Machine-learning estimates, not calculations

wurtzite AlN (P63mc), Mg_Al-Fe_i pair by ML-predicted HSE06 => binding energy at E_F = mid-gap 0.89 eV
CaF2, Be_int in charge state +2, fluorite-type by surrogate r2SCAN => migration barrier 0.97 eV
m-HfO2, Si on O's site next to interstitial O by estimated HSE06 (remark: shallow levels aren't counted) => +6/+4 thermodynamic level (from VBM) 0.8 eV
wurtzite GaN, C on N's site next to interstitial F by estimated HSE06 => binding energy (positive if they attract) (C_N(+1) + F_i(+1) → C_N–F_i(+2)) 2.68 eV
fluorite CeO2, Sc replacing a Ce atom next to a Na atom at an interstitial site by ML-predicted HSE06 (remark: shallow levels aren't counted) => CBM-referenced depth of ε(+1/0) 2.77 eV
wurtzite ZnO, substitutional strontium on the zinc sublattice beside copper in place of one zinc atom by surrogate HSE06 => binding energy (positive if they attract) (between neutral defects) 0.11 eV
rutile TiO2, La_Ti substitution beside a beryllium atom occupying a titanium site by surrogate HSE06 => binding energy (positive if they attract) (Fermi level at the host's own trapped hole's level) 1.08 eV
C-type Y2O3, Ga_Y-Si_Y complex by ML-predicted HSE06 => binding energy (positive if they attract) (Ga_Y(-2) + Si_Y(-1) → Ga_Y–Si_Y(-3)) 0.47 eV